Calculated results with some random noise added

1. 4H-SiC, vanadium dopant on a silicon site neighboring a carbon interstitial: approximate hybrid DFT (HSE06) binding energy (E<sub>F</sub> at midgap, energy cost of separating the pair) 2.3 eV
2. wurtzite AlN, beryllium substituting for aluminum paired with a Li_Al substitution: approximate HSE06 pair binding energy at total charge -2 -0.3 eV
3. Al2O3 in C2/m, Sn on interstitial sites [+4], θ-phase: approximate HSE06 (remark: r2SCAN's barrier changed by +0.51 eV from the smaller supercell to the larger, so it may not be converged in the cell's size; In r2SCAN a form with the displaced host atom further from the guest, or the host further rearranged, lies up to 0.4 eV below the lowest compact form; The r2SCAN search in 100 sites also met a path whose top is at only about 1.6 eV) migration barrier (along [0 0 1]) 2.37 eV
4. h-BN in P63/mmc, single C atom replacing B paired with interstitial H at nearest-neighbour distance: approximate HSE06 binding energy (positive if they attract) (Fermi level at the valence band's top) -0.61 eV
5. ZnSe in F-43m, Cl interstitial carrying total charge +1, zinc-blende: approximate HSE06 diffusion barrier (in all three dimensions) 1.14 eV
6. Ga2O3, vacancy-mediated In_Ga (V_Ga partner), q = -3, β-phase: approximate HSE06 (remark: The r2SCAN search in the smaller supercell gave a path whose top lies 0.4 eV above this path's highest saddle in that same cell) hopping barrier for long-range diffusion (along [0 1 0]) 1.71 eV
7. monoclinic HfO2, Ba on Hf's site next to Nb on Hf's site: approximate HSE06 binding energy of the -1 complex 0.81 eV
8. La2O3, Zr_La-V_La pair in the -2 charge state, hexagonal: approximate r2SCAN activation energy for migration (within the (0 0 1) plane) 2.09 eV
9. Hf0.5Zr0.5O2 in hafnia's polar orthorhombic form, with Hf and Zr in alternate (001) planes, nitrogen replacing an oxygen atom beside magnesium in place of one hafnium atom: approximate HSE06 binding energy (positive if they attract) (Fermi level at the conduction band's bottom) -0.71 eV
10. zinc-blende AlAs, nearest-neighbour configuration of an empty As lattice site and a single Al vacancy: approximate HSE06 (remark: v_Al can rearrange into a lower defect) complex binding energy, v_Al(0) + v_As(+1) → v_Al–v_As(+1) 2.25 eV
11. quartz (SiO2) in P3221, F substituting for O paired with a H interstitial: approximate HSE06 reaction energy gain for F_O(-1) + H_i(-1) → F_O–H_i(-2) -0.26 eV
12. SiGe, ordered as zinc blende (the real alloy is random), 0 state of Zr interstitial, unpaired electrons: 2: approximate r2SCAN activation energy for migration (in all three dimensions) 2.21 eV
13. wurtzite GaN, first-neighbour pair formed by one As atom in place of a host N atom and a single Ca atom replacing Ga: approximate HSE06 (remark: As_N–Ca_Ga can rearrange into a lower defect) +2/+1 ionization level above the VBM 1.17 eV
14. monoclinic ZrO2, Nb on Zr's site next to Si on Zr's site: approximate HSE06 association energy for Nb_Zr(-1) + Si_Zr(0) → Nb_Zr–Si_Zr(-1) -0.51 eV
15. zinc-blende GaAs in F-43m, Zn_Ga-Zn_Ga complex: approximate HSE06 location of ε(-1/-2) above the valence band edge 0.31 eV
16. MgO in Fm-3m, vacancy left by a missing Mg atom and B at a site normally held by Mg on neighbouring sites: approximate HSE06 defect-pair binding energy for B_Mg(+1) + v_Mg(-1) → B_Mg–v_Mg(0) 1.37 eV
17. C in Fd-3m, B_C–V_C pair carrying total charge -1, diamond-cubic, unpaired electrons: 2: approximate HSE06 long-range migration barrier (in all three dimensions) 4.52 eV
18. 2H-MoS2, nearest-neighbor pair of a vacant Mo site and N on the S site: approximate HSE06 (remark: N_S–v_Mo can rearrange into a lower defect) neutral binding energy 0.49 eV
19. InGaZnO4 in P2/m, N_O-V_In pair, an ordered alloy: approximate HSE06 (remark: N_O–v_In(+2) may not be converged; the host may rearrange around N_O(+2); the host may rearrange around v_In(0)) fixed-charge binding energy for N_O(+2) + v_In(0) → N_O–v_In(+2) 5.64 eV
20. Nb in Im-3m, vacancy-mediated Ru_Nb (V_Nb partner), bcc: approximate r2SCAN rate-limiting migration barrier (in all three dimensions) 1.63 eV
21. germanium, P_Ge-P_Ge pair: approximate HSE06 pair binding energy for a Fermi level at the valence band's top -0.68 eV
22. zinc-blende ZnTe, H atom at an interstitial site beside Al at a Zn site: approximate HSE06 binding energy (positive if they attract) (Fermi level at the valence band's top) -0.48 eV
23. TiO2 in P42/mnm, migration of interstitial bromine, rutile, charge +1: approximate r2SCAN migration enthalpy (in all three dimensions) 0.72 eV
24. zinc-blende GaSb, Zn on Ga's site next to a vacancy of Ga: approximate HSE06 (remark: the host may rearrange around Zn_Ga–v_Ga(0)) transition level above valence band (0/-2) 0.3 eV